Approximate values: calculated results with some random noise added.

Note on a Cu3TaSe4(110) [P-43m]/La2Zr2O7(110) [Fd-3m] stack: conduction offset (film less substrate) with approximate r2SCAN+rVV10 with HSE06 band edges is about -0.9 eV.
Within approximate r2SCAN meta-GGA, the migration barrier (within the (0 0 1) plane) for migration of the Cl_Se–v_Se pair in bulk 2H-tungsten(IV) selenide (singly positive) comes to about 3.15 eV.
Q: What is the approximate r2SCAN meta-GGA solute-vacancy binding energy (positive if they attract) for migration of the Sn_Rh–v_Rh pair in fcc metallic rhodium? A: about 0.29 eV.
Result for the boron dopant occupying void site 1, next to 2 Co, in the amorphous Co0.50Si0.50 layer of a contact to silicon (sample 4), approximate HSE06+SOC level, shift of the electron barrier: 0.00 eV.
Modelling the Sc-F pair (Sc_Zr–F_O) in baddeleyite (zirconium oxide) with approximate r2SCAN meta-GGA, one finds that the lowest energy found relative to the nearest pair (charge 0, 3.96 Å apart) is about 0.35 eV.
Note on diffusion of interstitial Br in tetragonal stannous oxide (singly positive): migration barrier (within the (0 0 1) plane) with approximate HSE06 hybrid DFT is about 1.35 eV.
At the approximate r2SCAN meta-GGA level, the shift of the band offsets (In0.5Ga0.5As less InP) for aluminum substituted for gallium or indium at the interface between In0.5Ga0.5As and the InP(001) substrate (0.72×10¹⁴/cm²) is about -0.01 eV.
The lowest energy found relative to the nearest pair (charge +2, 4.76 Å apart) that approximate r2SCAN meta-GGA assigns to the Sb-Sb pair (Sb_Sn–Sb_Sn) in rutile stannic oxide is about -0.27 eV.
The approximate HSE06 hybrid DFT prediction for the metastable transition level below conduction band (+2/+1) of the vacancy-Mg pair (v_Al–Mg_Al) in rhombohedral perovskite lanthanum aluminum oxide (remark: the host may rearrange around Mg_Al–v_Al(+2)) is 4.7 eV.
The approximate r2SCAN meta-GGA prediction for the unrelaxed work of separation of a Pt3Re electrode on amorphous ZrO2 (remark: a learned potential made the glass) is about 1.5 J/m².
The approximate HSE06 hybrid DFT result for the binding energy (positive if they attract) (between neutral defects) of C on P's site next to interstitial H in zinc-blende InP (F-43m) is about 2.8 eV.
System: diffusion of interstitial He in 3C-carborundum (net charge 0); functional: approximate r2SCAN meta-GGA; migration barrier (in all three dimensions): about 1.08 eV.
Checked the approximate HSE06 hybrid DFT segregation energy (from the interior of In0.5Ga0.5P) for cadmium substituted for gallium or indium at the interface between In0.5Ga0.5P and the GaAs(001) substrate (1.56×10¹⁴/cm²) and got -0.14 eV.
Note on diffusion of interstitial Mg in bixbyite scandium(III) oxide (doubly positive) (remark: 1 of the search's elastic bands or relaxations gave no result, which could hide a lower path): migration barrier (in all three dimensions) with approximate r2SCAN meta-GGA is 1.02 eV.
We report the approximate HSE06 hybrid DFT transition level below conduction band (0/-1) for C on O's site next to a vacancy of O in α-Al2O3 (R-3c) as 2.27 eV.
For the segregation energy (from the interior of GaAs) of interstitial F at the AlAs/GaAs(001) interface (1.56×10¹⁴/cm²), approximate HSE06 hybrid DFT yields -0.84 eV.
Note that the approximate HSE06 hybrid DFT migration barrier (along [0 0 1]) for diffusion of interstitial S in rutile germanium oxide (net charge 0) is 1.29 eV.
